Estimated by a model fitted to DFT

Task: estimate the ML-estimated r²SCAN+rVV10 result for the CsCl-type HoMg(110)/cubic PbTe(110) interface (remark: this method failed a lab check: work of separation).
Answer: work of separation W_sep 1.57 J/m²

Q: What does ML-estimated r²SCAN+rVV10 give for the RuAl(110)/Bi2O3(010) interface (remark: this method failed a lab check: a work of adhesion's change between two substrates)?
A: The work of separation W_sep is 1.18 J/m².

Task: estimate the ML-estimated r²SCAN+rVV10 result for the cubic Nb3Ge(111)/hexagonal TaSi2(0001) interface.
Answer: work of separation W_sep 3.91 J/m²

Q: What does ML-estimated r²SCAN+rVV10 give for the cubic CsHgF3(100)/CaFe2O4-type SrY2O4(001) interface?
A: The work of separation W_sep is 1.76 J/m².

Task: estimate the ML-estimated r²SCAN+rVV10 result for the cubic ScN(100)/SiC(110) [F-43m] interface.
Answer: work of separation W_sep 1.33 J/m²

Q: What does ML-estimated r²SCAN+rVV10 give for the cubic LaTe(100)/W5Si3-type V5Si3(100) interface?
A: The work of separation W_sep is 2.36 J/m².

Task: estimate the ML-estimated r²SCAN+rVV10 result for the cubic LaCd(110)/orthorhombic SrSnO3(010) interface (remark: this method failed a lab check: work of separation).
Answer: work of separation W_sep 2.94 J/m²

Task: estimate the ML-estimated r²SCAN+rVV10 result for Na(110) on SnO2(101) (rutile structure) (remark: this method failed a lab check: a work of adhesion's change between two substrates).
Answer: work of separation W_sep 2.12 J/m²

Task: estimate the ML-estimated r²SCAN+rVV10 result for the tetragonal NbRu(111)/monoclinic Y2Si2O7(110) interface (remark: this method failed a lab check: work of separation).
Answer: work of separation W_sep 1.77 J/m²

Q: What does ML-estimated r²SCAN+rVV10 give for the orthorhombic HfGeTe4(010)/hexagonal Sc2O2S(0001) interface?
A: The work of separation W_sep is 0.18 J/m².

Task: estimate the ML-estimated r²SCAN+rVV10 result for the Pd(111)/Mo-terminated SrMoO3(001) interface (remark: this method has passed no lab check, and failed one on pairs that react).
Answer: work of separation W_sep 2.34 J/m²

Task: estimate the ML-estimated r²SCAN+rVV10 result for the tetragonal CuGaS2(101)/cubic PbTe(110) interface.
Answer: work of separation W_sep 0.65 J/m²

Task: estimate the ML-estimated r²SCAN+rVV10 result for the body-centered cubic Nb(110)/stannite-type Cu2CdGeTe4(110) interface (remark: this method failed a lab check: work of separation).
Answer: work of separation W_sep 2.64 J/m²

Q: What does ML-estimated r²SCAN+rVV10 give for the tetragonal Ba3In2O6(001)/cubic BaF2(110) interface?
A: The work of separation W_sep is 0.95 J/m².

Q: What does ML-estimated r²SCAN+rVV10 give for P-6m2 WN(10-10) on P63mc ZnO(10-10) (remark: this method failed a lab check: work of separation)?
A: The work of separation W_sep is 1.35 J/m².

Q: What does ML-estimated r²SCAN+rVV10 give for the cubic Cu3Au(110)/tetragonal CuInSe2(101) interface (remark: this method failed a lab check: work of separation)?
A: The work of separation W_sep is 1.45 J/m².

Task: estimate the ML-estimated r²SCAN+rVV10 result for the rhombohedral Sb(0001)/hexagonal Nb2GaC(0001) interface.
Answer: work of separation W_sep 2.07 J/m²

Q: What does ML-estimated r²SCAN+rVV10 give for the orthorhombic Zn2SnO4(001) [spinel (100)]/cubic PbTiO3(100) interface?
A: The work of separation W_sep is 1.59 J/m².

Q: What does ML-estimated r²SCAN+rVV10 give for the face-centered cubic Pd(111)/orthorhombic Rh2O3(001) interface (remark: this method failed a lab check: work of separation)?
A: The work of separation W_sep is 2.4 J/m².

Task: estimate the ML-estimated r²SCAN+rVV10 result for the full-Heusler Co2FeAl(110)/hexagonal ScB2(10-11) interface.
Answer: work of separation W_sep 3.64 J/m²

Task: estimate the ML-estimated r²SCAN+rVV10 result for the tetragonal Zr3Te(110)/chalcopyrite CaGeN2(001) interface (remark: this method failed a lab check: work of separation).
Answer: work of separation W_sep 4.03 J/m²

Task: estimate the ML-estimated r²SCAN+rVV10 result for the tetragonal Nb3Si2(111)/body-centered cubic W(110) interface.
Answer: work of separation W_sep 4.67 J/m²

Q: What does ML-estimated r²SCAN+rVV10 give for the RuAl(110)/ZrSiO4(101) interface (remark: this method failed a lab check: a work of adhesion's change between two substrates)?
A: The work of separation W_sep is 1.36 J/m².

Q: What does ML-estimated r²SCAN+rVV10 give for the face-centered cubic Pb(110)/cubic Rb2SnCl6(110) interface (remark: this method failed a lab check: work of separation)?
A: The work of separation W_sep is 0.25 J/m².

Task: estimate the ML-estimated r²SCAN+rVV10 result for Pa-3 SrN2O6(100) on I4/mmm Na2HgO2(001).
Answer: work of separation W_sep 0.27 J/m²

Task: estimate the ML-estimated r²SCAN+rVV10 result for the hexagonal ScB2(11-20)/cubic SrHg(100) interface.
Answer: work of separation W_sep 1.79 J/m²

Q: What does ML-estimated r²SCAN+rVV10 give for the rhombohedral Bi(0001)/cubic Co2MnSi(111) interface?
A: The work of separation W_sep is 1.96 J/m².

Task: estimate the ML-estimated r²SCAN+rVV10 result for the fcc Cu(100)/hexagonal MnSb(10-10) interface.
Answer: work of separation W_sep 1.92 J/m²

Task: estimate the ML-estimated r²SCAN+rVV10 result for the hexagonal LiO(10-10)/trigonal BaMg2As2(0001) interface.
Answer: work of separation W_sep 0.8 J/m²

Task: estimate the ML-estimated r²SCAN+rVV10 result for the MoSi2-type OsAl2(110)/hexagonal SrAgP(10-10) interface.
Answer: work of separation W_sep 1.4 J/m²

Q: What does ML-estimated r²SCAN+rVV10 give for the Cu3Au-type VIr3(100)/rhombohedral Sb2Te2Se(0001) interface (remark: this method failed a lab check: work of separation)?
A: The work of separation W_sep is 2.14 J/m².

Q: What does ML-estimated r²SCAN+rVV10 give for the β-Ta2N(10-10)/orthorhombic HfSi2(001) interface?
A: The work of separation W_sep is 3.32 J/m².